Machine-learning estimates, not calculations

Within ML-predicted r2SCAN+rVV10, Cr3Si(100) (Pm-3n) deposited on YF3(010) (Pnma) (remark: this method failed a lab check: work of separation) is found to have an interface separation energy of 0.6 J/m^2.
Within ML-predicted r2SCAN+rVV10, Mo3B2(100) (P4/mbm) deposited on LiAlSi(110) (F-43m) (remark: this method failed a lab check: work of separation) is found to have an interface separation energy of 2.79 J/m^2.
Within ML-predicted r2SCAN+rVV10, Pm-3m NbRh3(110) on Pnma GdGaO3(001) (remark: this method failed a lab check: work of separation) is found to have an interface separation energy of 2.72 J/m^2.
Ti2GaC(10-10) (P63/mmc) deposited on Co(110) (Fm-3m) was studied in ML-predicted r2SCAN+rVV10, where its interface separation energy equals 2.44 J/m^2.